Estimates only: a machine-learned model predicted what each named method would give, and no value below is a calculation or measurement. Some random noise has been added.

When one Nb atom in an interstitial position in the interfacial region of Ru/Ge(110) (remark: an idealized interface) is treated with surrogate r2SCAN, the dopant segregation energy is -3.2 eV.
The table lists the surrogate r2SCAN interfacial dopant segregation energy for the amorphous Al2Si2O7/Ge(001) interface with an extra H atom between lattice sites (remark: an idealized interface; a learned potential made the glass) as -1.56 eV.
Going by surrogate r2SCAN, the segregation energy (best interface site versus semiconductor bulk, negative values favour pile-up) for the Ta_i defect at the Re (hcp)/SiGe(001) interface (remark: an idealized interface) should be -2.9 eV.
The surrogate r2SCAN functional places the segregation energy (negative when the best interface site is more stable than a site inside the semiconductor) for the VIr/SiGe(001) heterointerface hosting the C_Si substitutional defect (remark: an idealized interface) at 0.14 eV.
In the case of the RuZn3/Si(001) heterointerface hosting interstitial Na (remark: an idealized interface), the interface segregation energy (lowest-energy interface site minus semiconductor bulk site) from surrogate r2SCAN is about -1.98 eV.
Entry for Zn at an interstitial site located at the Si(111)/IrGe boundary (remark: an idealized interface): surrogate r2SCAN interfacial segregation energy (energy at the preferred interface site, taking the semiconductor interior as zero) = -2.4 eV.
For one Cu atom in an interstitial position at the boundary between Si(111) and a film of V3Ge (remark: an idealized interface), the surrogate r2SCAN bulk-to-interface segregation energy is -1.9 eV.
For ErPt3 on SiGe(001) with one Ti atom in an interstitial position at the interface (remark: an idealized interface), the energy of segregation (dopant at the optimal interface site minus dopant in the semiconductor) expected from surrogate r2SCAN is -2.20 eV.
For a single C interstitial at the buried interface of amorphous Al0.6Si0.4O1.7-covered Si(001) (remark: an idealized interface; a learned potential made the glass), the interfacial segregation energy expected from surrogate r2SCAN is -1.61 eV.
The surrogate r2SCAN minimum segregation energy (interface minus semiconductor interior, at the most favourable site) for an extra Cl atom between lattice sites at the boundary between Si(110) and a film of Ca (fcc) (remark: an idealized interface) is -6.08 eV.
Property: segregation energy per atom (most stable interface position minus a position inside the semiconductor); system: the amorphous Ta0.7Ga0.3O2.2/Si(001) interface with substitutional Ga on the Si site (remark: an idealized interface; a learned potential made the glass); surrogate r2SCAN value: about 0.6 eV.
Estimated dopant segregation energy for the amorphous Ga2O3/Si(001) heterointerface hosting a single B interstitial (remark: an idealized interface; a learned potential made the glass) (surrogate r2SCAN): -1.7 eV.
We consider As occupying one Si site at the interface of Si(001) with an overlayer of Sc2Pt (remark: an idealized interface), for which the surrogate r2SCAN segregation energy (minimum dopant energy over interface sites minus its energy within the semiconductor) is -0.7 eV.
The predicted interfacial dopant segregation energy for Cr at an interstitial site placed at the YPb3-on-Ge(001) interface (remark: an idealized interface), using surrogate r2SCAN, is -3.0 eV.
The predicted minimum segregation energy (interface minus semiconductor interior, at the most favourable site) for a substitutional As atom at the plane of contact between amorphous Ta0.8Zr0.2O2.4 and SiGe3(001) (remark: an idealized interface; a learned potential made the glass), using surrogate r2SCAN, is -0.8 eV.
